# Surrogate-model predictions for materials that may not exist (not calculations)

When the TiSi-ended Mn5Si3-structured Ti5Si3(0001)/Pt(001) interface is calculated with ML-r²SCAN+rVV10 (remark: this method failed a lab check), the ideal work of separation is 5.34 J m-2.